1. a-S0.46Sb0.31Te0.12Ga0.11: ML-r2SCAN+D3 (remark: a learned potential made the glass) form. energy -0.3 eV atom⁻¹